Estimates, from a fitted model

Columns: ML-estimated band gap [eV]; ML-estimated formation enthalpy [eV/atom]; ML-estimated volume per atom [Å³]
CuHo2O4 | 1.68, -3.04, 12.24
Te3Tm2 (Pnma) | 0.91, -1.52, 31.6
B4Ca3Nd2O12 | 6.12, -3.30, 11.97
NaGa0.75Al0.25Se2 | 2.81, -1.08, 25.0
NaNd(MoO4)2 | 3.86, -2.52, 13.95
CaEuS4Si | 2.51, -1.83, 23.6
Sn0.75Si0.25P | 0.60, -0.17, 21.6
Na2ZnSi2Se0.05S5.95 | 3.67, -1.09, 22.3
AlSe8V4 | 0.18, -0.92, 19.73
EuH2O6Pd2 | 1.36, -1.35, 10.47
H9ReSr | 3.73, -0.22, 9.66
KYCoO3 | 2.36, -2.48, 15.01
Rb0.06Cu0.94O | 1.26, -0.81, 11.70
ClCu3S4 | 2.00, -0.35, 18.76
Cl12I3Na9Rh2 | 2.04, -1.54, 25.7
Ga1.98Hf0.02O3 | 5.00, -2.29, 10.44